ML-r²SCAN+D4 gives ordered Ta3Te0.5S0.5 (space group P4mm) a G-modulus of 47.3 GPa.